# Estimates from a network trained on simulations (not simulated directly)

With ML-HSE06 + spin-orbit coupling, we obtain for a Ge/InAlP (In content 25%) heterostructure, strained to GaAs (110) (remark: this method failed a lab check) a CBO (In₀.₂₅Al₀.₇₅P − Ge) of -0.02 eV.

With ML-HSE06 + spin-orbit coupling, we obtain for a ZnCdTe (Zn content 75%)/InAs heterostructure, strained to InAs (110) (remark: this method failed a lab check) a CBO (InAs − Zn₀.₇₅Cd₀.₂₅Te) of -1.44 eV.

With ML-HSE06 + spin-orbit coupling, we obtain for an InGaP (In content 50%)/GaPSb (Sb content 37.5%) heterostructure, strained to GaAs (001) (remark: this method failed a lab check) a CBO (GaP₀.₆₂₅Sb₀.₃₇₅ − In₀.₅Ga₀.₅P) of 0.19 eV.

Calculations on a GaAsSb (Sb content 81.25%)/SiGe (Ge content 12.5%) heterostructure, strained to Si₀.₄₆₈₇₅Ge₀.₅₃₁₂₅ (001) with ML-HSE06 + spin-orbit coupling (remark: this method failed a lab check) yield a CBO (Si₀.₈₇₅Ge₀.₁₂₅ − GaAs₀.₁₈₇₅Sb₀.₈₁₂₅) of -0.49 eV.